Estimates from a network trained on simulations for real and hypothetical materials (not calculations)

Formula  Space group  System  Functional  Solution enthalpy referenced to the pure solute element [eV]
Pt  Fm-3m  dilute Sr solute  ML-r²SCAN  -0.4
β-tungsten  -  dilute solid solution of antimony  ML-r²SCAN  1.9